crystal & symmetry & theory & α$_{direct}$ at λ = 589 nm [per μm] \\
\hline
Cs$_3$Mn$_2$PtF$_9$ & #166 & ML-r2SCAN+U shifted to the HSE06 gap & 0.0 \\
monoclinic FeInAs₂S₄O₄ & C2/c & ML-r2SCAN shifted to the HSE06 gap & 2.7 \\
orthorhombic RbK₂Tl₂Cl₅ & Immm & ML-r2SCAN shifted to the HSE06 gap + SOC & 0.0 \\
RbYSi & P4/nmm & ML-r2SCAN shifted to the HSE06 gap & 20.4 \\
Bi$_2$MnCS$_6$ & #146 & ML-r2SCAN shifted to the HSE06 gap & 11.1 \\
Mn3Cu2TiO6 & C2/m & ML-r2SCAN shifted to the HSE06 gap & 0.8 \\
cesium cadmium trichloride (CsCdCl$_3$) & #194 & ML-r2SCAN+U+rVV10 shifted to the HSE06 gap & 0.0 \\
Sr$_2$YGe$_2$AlO$_7$ & #46 & ML-r2SCAN shifted to the HSE06 gap & 0.0 \\
MnCaO2At & I4mm & ML-r2SCAN shifted to the HSE06 gap + SOC & 6.4 \\
InBaVF$_6$ & #2 & ML-r2SCAN+U+rVV10 shifted to the HSE06 gap & 0.0 \\
Na$_2$NbI$_2$Cl$_4$ & #69 & ML-r2SCAN+rVV10 shifted to the HSE06 gap & 0.2 \\
C$_{20}$H$_{20}$F$_4$I$_8$O$_{10}$ & #2 & ML-r2SCAN+rVV10 shifted to the HSE06 gap & 0.0 \\